ML-DFT-r2SCAN gives ScNi<sub>2</sub>Ti (space group P6<sub>2</sub>22, no. 180) an unscreened plasma frequency of 2.5 eV.

ML-DFT-HSE06 gives AlSn<sub>3</sub>RhO<sub>6</sub> (space group C2/m, no. 12) an ε<sub>inf</sub> of 5.7.

ML-DFT-r2SCAN gives Mg<sub>6</sub>Zr<sub>24</sub>C<sub>7</sub>N<sub>20</sub> (space group R-3m, no. 166) a shear modulus μ of 160 GPa.

ML-r2SCAN+rVV10 gives ML PtSe<sub>2</sub> supported on AuIn<sub>2</sub>(111) an unrelaxed work of adhesion of 0.6 J/m^2.

ML-DFT-r2SCAN predicts that TiO<sub>2</sub>/Sc<sub>2</sub>O<sub>3</sub>-doped SiO<sub>2</sub> glass (15.3 mol% TiO<sub>2</sub> and 2 mol% Sc<sub>2</sub>O<sub>3</sub>) (remark: a learned potential made the glass) has a ΔE<sub>form</sub> of -3.0 eV atom⁻¹.

ML-r2SCAN+rVV10 predicts that C<sub>14</sub>H<sub>14</sub>N<sub>12</sub>O<sub>6</sub>Nb (space group P-1, no. 2) has a m<sub>h</sub>* of 15 mₑ.

ML-r2SCAN with hybrid band edges gives amorphous Ti0.8Tm0.2O1.9 on GaSb (remark: a learned potential made the glass; this method failed a lab check; 4f levels left out) a conduction band offset (barrier for electrons) of 1.0 eV.

ML-DFT-r2SCAN predicts that SmRhGeO5 (space group Pbam) (remark: 4f levels left out) has an estimated E<sub>g</sub> of 1.5 eV.

ML-DFT-r2SCAN predicts that MgGa<sub>2</sub>HgSi<sub>2</sub> (space group P-4m2, no. 115) has a compression modulus of 64 GPa.

ML-DFT-r2SCAN predicts that In2GdHfO5N (space group Cmc21) has a compression modulus of 156 GPa.

ML-DFT-r2SCAN predicts that NaYAs<sub>2</sub>O<sub>7</sub> (space group C2, no. 5) (remark: without LO-TO splitting) has a highest phonon wavenumber at q = 0 (without LO–TO splitting) of 929 cm^-1.

ML-r2SCAN+rVV10 with HSE06 band edges predicts that CaAl<sub>4</sub>O<sub>7</sub>(100) contacted by PtGe(001) (remark: this method failed a lab check) has a Schottky barrier height for electrons of 2.2 eV.